Mg5VO6 (space group C2/m) | ML-HSE | formation energy per atom: -2.77 eV per atom